Surrogate-model predictions

With surrogate HSE06 hybrid DFT, we obtain for a fluorine dopant on an oxygen site paired with interstitial vanadium in o-hafnia in Pca21 a binding energy (positive if they attract) (between neutral defects) of 1.09 eV.
With surrogate HSE06, we obtain for a single Zn atom replacing Si adjacent to Al substituting for Si in 4H-SiC a complex binding energy for total charge -2 of -0.32 eV.
Calculations on Zn at a Si site beside substitutional Al on the Si sublattice in diamond cubic Si in Fd-3m with surrogate HSE06 yield a charge-conserving binding energy for Al_Si(-1) + Zn_Si(0) → Al_Si–Zn_Si(-1) of 0.89 eV.